| compound | space group | theory | compression modulus [GPa] |
|---|---|---|---|
| YScAl2 | P4/mmm, no. 123 | ML-r2SCAN meta-GGA | 72 |
| Lu2TeS2 | P21/c | ML-r2SCAN meta-GGA | 64 |
| Ti2Zn5Sn | Pbam | ML-r2SCAN meta-GGA | 110 |
| CaYCu3 | I222, no. 23 | ML-r2SCAN meta-GGA | 63 |
| Mg2TiTaWN5 | P6_3mc, no. 186 | ML-r2SCAN meta-GGA | 267 |
| PbYBi3Th3O13 | P2_1, no. 4 | ML-r2SCAN meta-GGA | 92 |
| Bi4Tl2Se9 | P-3m1, no. 164 | ML-r2SCAN+rVV10 | 38.2 |
| GaCrSbO6 | P4_2nm, no. 102 | ML-r2SCAN+U | 229 |